MgNiZnTl (space group F$\bar{4}$3m) by ML-DFT (r2SCAN) => imaginary part of the dielectric constant due to interband transitions at 1 eV 17.1